Neural-network predictions for known or invented materials:

Formula, Space group, Functional, Remark, Highest phonon wavenumber at q = 0 (without LO–TO splitting) [cm⁻¹]
triclinic Bi7V8WO32, P1, ML-r2SCAN, without LO-TO splitting, 922
monoclinic Si2Sn3S13, P2_1/c, ML-r2SCAN+rVV10, without LO-TO splitting, 609
NaIn4SbS8, R3m, ML-r2SCAN+rVV10, without LO-TO splitting, 340
monoclinic Zn4V2O9, P2_1, ML-r2SCAN, without LO-TO splitting, 923
triclinic Nd10Lu8O27, P1, ML-r2SCAN, without LO-TO splitting, 614
trigonal CaGaVO6, P-31c, ML-r2SCAN, without LO-TO splitting, 776
Sr3Ga6Po4Te2O6, Cccm, ML-r2SCAN+rVV10, without LO-TO splitting, 694
trigonal TaCN3, P31c, ML-r2SCAN, without LO-TO splitting, 2212
hexagonal AcP3O9·3H2O, P-6, ML-r2SCAN, without LO-TO splitting, 3751
MgMn(SO4)2, I-4m2, ML-r2SCAN+U, without LO-TO splitting, 1187
triclinic YAl7V24O72, P-1, ML-r2SCAN, without LO-TO splitting, 1083
cubic Au2IrH6, Fm-3m, ML-r2SCAN, without LO-TO splitting, 1840
orthorhombic CsEuZnO3, Cmcm, ML-r2SCAN, without LO-TO splitting, 584
rhombohedral CsRbTcF6, R-3m, ML-r2SCAN, without LO-TO splitting, 598
triclinic AuPdO(PO4), P-1, ML-r2SCAN, without LO-TO splitting, 1039
YB2Co2, P4/mbm, ML-r2SCAN, without LO-TO splitting, 729
triclinic Bi2MgGaO6, P1, ML-r2SCAN+U, without LO-TO splitting, 614
rhombohedral Ag2Hf3OF12, R-3m, ML-r2SCAN, without LO-TO splitting, 669
tetragonal Nb4Li3, I4/mmm, ML-r2SCAN, without LO-TO splitting, 379
orthorhombic BiNi2O2(PO4), Pnma, ML-r2SCAN, without LO-TO splitting, 1106
hexagonal KAs4S6I, P6/mmm, ML-r2SCAN+rVV10, without LO-TO splitting, 414
triclinic Sr16Cu7CoO28, P1, ML-r2SCAN+U, without LO-TO splitting, 624
Na2Rb2V2TeO10, R3m, ML-r2SCAN, without LO-TO splitting, 934
monoclinic Li2VO2F, C2/m, ML-r2SCAN+U, without LO-TO splitting, 640